# Predictions of a model fitted to DFT for known or invented materials (not calculations)

We ran ML-r2SCAN + spin-orbit coupling on trigonal C₁₄H₁₇TcO (P3̄m1) and found that its spin-splitting parameter α of the conduction band is 0.0000 eV Å.
We ran ML-r2SCAN + spin-orbit coupling on orthorhombic SiH₄Te (Amm2) and found that its spin-splitting parameter α of the conduction band is 0.1786 eV Å.
When monoclinic Na₃LaAc₂Se₆ (C2/m) is calculated with ML-r2SCAN + spin-orbit coupling, the spin-splitting parameter α of the conduction band is 0.0000 eV Å.
When orthorhombic GeF₄ (Cmmm) is calculated with ML-r2SCAN + spin-orbit coupling, the spin-splitting parameter α of the conduction band is 0.0000 eV Å.
We ran ML-r2SCAN + spin-orbit coupling on RbBaAsS4 (P21/m) and found that its spin-splitting parameter α of the conduction band is 0.0000 eV Å.
We ran ML-r2SCAN + spin-orbit coupling on monoclinic Li₂₁Sn₂₁Sb₉TeSe₂ (C2) and found that its spin-splitting parameter α of the conduction band is 0.2761 eV Å.
We ran ML-r2SCAN + spin-orbit coupling on Re3HSe4 (C2/m) and found that its spin-splitting parameter α of the conduction band is 0.0000 eV Å.
When orthorhombic Sc₂W₃O₁₂ is calculated with ML-r2SCAN + spin-orbit coupling, the spin-splitting parameter α of the conduction band is 0.0000 eV Å.
We ran ML-r2SCAN + spin-orbit coupling on tetragonal InAsO₄ (I4₁/a) and found that its spin-splitting parameter α of the conduction band is 0.0000 eV Å.
When monoclinic Li₂Rh₂SnS₆ (C2/m) is calculated with ML-r2SCAN + spin-orbit coupling, the spin-splitting parameter α of the conduction band is 0.0000 eV Å.
When Ba3SrF8 (I4/mmm) is calculated with ML-r2SCAN + spin-orbit coupling, the spin-splitting parameter α of the conduction band is 0.0000 eV Å.
When monoclinic Pb₃In₂Cl₈ (C2/m) is calculated with ML-r2SCAN + spin-orbit coupling, the spin-splitting parameter α of the conduction band is 0.0000 eV Å.